Within ML-DFT (r2SCAN), ordered Hg₀.₅Zn₀.₅S₂C₂N₂ [#82] is found to have a shear modulus of elasticity of 3.9 GPa.
Y24Cu7CoO48 [P-1] was studied in ML-r²SCAN+U, where its shear modulus of elasticity equals 69 GPa.
Within ML-DFT (r2SCAN), Cu₃Si₂Pt₃N₈ [#1] is found to have a shear modulus of elasticity of 76 GPa.
Within ML-DFT (r2SCAN), Re₂Ta [#139] is found to have a shear modulus of elasticity of 147 GPa.